Machine-learning estimates, not calculations

Formula & Theory & Remark & Work of separation [J/m²] \\
\hline
CuTe(001)/AlN(10$\bar{1}$0) junction & surrogate r2SCAN+rVV10 & this method failed a lab check: work of separation & 0.39 \\
Ca(110)/CuScO$_{2}$(11$\bar{2}$2) junction & surrogate r2SCAN+rVV10 & this method failed a lab check: work of separation & 2.26 \\